a ZrSb3 electrode on amorphous ZrO2 was studied in ML-r2SCAN (remark: a learned potential made the glass; this method failed a lab check), where its WF_eff equals 4.22 eV.

Within ML-r2SCAN, cubic ScPd2Sn (space group Fm-3m) is found to have a bulk resistivity at room temperature of 51 μΩ·cm.

Within ML-optB86b-vdW, trigonal MgSrScAlS5 (space group P3m1) is found to have a formation energy of -1.73 eV per atom.

monoclinic MgNaScO3 (space group C2/c) was studied in ML-HSE06, where its low-frequency dielectric constant equals 14.0.